These calculated values have been blurred a little, so none is exact

According to approximate r2SCAN, the interstitial In atom in the +1 charge state in SiGe (ordered zinc-blende) (remark: In r2SCAN the search met a form with two or more host atoms on other elements' sites, 1.3 eV under the path's top) has a migration enthalpy (in all three dimensions) of 1.9 eV.

According to approximate r2SCAN, interstitial Cr atoms [+3] in YOF (rhombohedral, unpaired electrons: 3) (remark: r2SCAN's barrier changed by +0.56 eV from the smaller supercell to the larger, so it may not be converged in the cell's size; In r2SCAN the search met a form with two or more host atoms on other elements' sites, 2.6 eV under the path's top) has an energy barrier for diffusion (excluding formation) (within the (0 0 1) plane) of 3.51 eV.

At the approximate r2SCAN level, the Be interstitial carrying total charge +2 in SiC (3C) shows a long-range migration barrier (in all three dimensions) of 2.44 eV.

At the approximate r2SCAN level, W atom at an interstitial site, q = +2 in GeO2 [P3121] (α-quartz) (remark: r2SCAN's barrier changed by +0.51 eV from the smaller supercell to the larger, so it may not be converged in the cell's size; In r2SCAN a form with the displaced host atom further from the guest, or the host further rearranged, lies up to 0.1 eV below the lowest compact form) shows a kinetic barrier to long-range diffusion (along [0 0 1]) of 1.9 eV.

At the approximate r2SCAN level, N hopping via vacancies in Sc2O3 [Ia-3] (bixbyite, on O's site, paired with a vacancy of O, charge -1) shows a migration enthalpy (in all three dimensions) of 2.86 eV.

At the approximate HSE06 level, Cu_int(+1) in YF3 (orthorhombic) shows a hopping barrier for long-range diffusion (along [0 1 0]) of 1.02 eV.

According to approximate HSE06, Hf_In with a neighbouring V_In, q = -2 in InP (zinc-blende) has a hopping barrier for long-range diffusion (in all three dimensions) of 2.16 eV.

At the approximate r2SCAN level, Ge_Mo with a neighbouring V_Mo in Mo (bcc) shows a kinetic barrier to long-range diffusion (in all three dimensions) of 1.76 eV.

At the approximate r2SCAN level, interstitial Zr, q = +1 in zinc-blende GaP (unpaired electrons: 3) (remark: If the spin changes on the way, to 1 unpaired electrons, the barrier in r2SCAN could be as low as 1.49 eV; If the spin changes on the way, to 1 unpaired electrons, the barrier in HSE06 could be as low as 1.59 eV) shows a migration barrier (in all three dimensions) of 2.13 eV.

According to approximate r2SCAN, the -1 state of vacancy-mediated N_S (V_S partner) in ZnS [F-43m] (zinc-blende) (remark: The lowest form's or the saddle's largest moves, in the smaller cell and then in HSE06, add up to over 0.8 Å, so HSE06's value is less sure) has a migration barrier (in all three dimensions) of 3.46 eV.

At the approximate r2SCAN level, B(i) in charge state +3 in monoclinic ZrO2 shows a long-range migration barrier (along [0 0 1]) of 0.23 eV.

At the approximate r2SCAN level, P migration by the interstitial mechanism in WSe2 [P63/mmc] (bulk 2H, charge 0, unpaired electrons: 1) shows a migration barrier (within the (0 0 1) plane) of 1.95 eV.

At the approximate HSE06 level, interstitially diffusing Cr in the 0 charge state in cubic BN (remark: At the highest saddle the closed shell isn't the lowest electronic state) shows a migration barrier (in all three dimensions) of 3.81 eV.